C$_{12}$H$_8$Cl$_2$OsN$_4$ (Fdd2) was studied in ML-r2SCAN+rVV10 shifted to the HSE06 gap, where its threshold energy for direct absorption of 1 per micrometer equals 2.57 eV.
Within ML-r2SCAN+rVV10, Sn$_2$H$_3$CAsO$_3$Cl$_2$ (P$\bar{1}$) is found to have a vibrational free energy F$_{vib}$ at T = 200 K of 99.6 meV atom⁻¹.
MgPd4Al3 (P4/mmm) was studied in ML-DFT (r2SCAN), where its reflectivity at 450 nm equals 32.2 %.
ReErB$_4$ (Pbam) was studied in ML-DFT (r2SCAN) (remark: 4f moments left out), where its maximum on-site magnetic moment equals 0.174 Bohr magnetons.
Co$_8$Mg$_2$Th$_4$YLa$_2$ (P6$_3$/mmc) was studied in ML-DFT (r2SCAN), where its D(E$_F$) equals 0.69 per eV per atom.
Within ML-DFT (r2SCAN), La2RhCuGa2 (P-6m2) is found to have a lowest plasma frequency ω$_p$ of 3.16 eV.
a hexagonal WN(10$\bar{1}$2)/tetragonal SnO(001) stack was studied in ML-r2SCAN+rVV10, where its minimum atom–atom distance between film and substrate equals 2.67 Å.
a LaOBr(100) slab (P2$_1$/c) (from the bulk band edges) was studied in ML-r2SCAN+rVV10, where its E$_{vac}$ − E$_{CBM}$ equals 2.61 eV.